ML-r2SCAN+D3 gives amorphous Ge13Si18Ga52Se17 (remark: a learned potential made the glass) a formation energy per atom (ΔE_f) of -0.31 eV atom⁻¹.

ML-r2SCAN+D3 gives a-Ge₀.₁₂As₀.₁₉Sb₀.₃Te₀.₁₁Se₀.₂₈ (remark: a learned potential made the glass) a formation energy per atom (ΔE_f) of -0.03 eV atom⁻¹.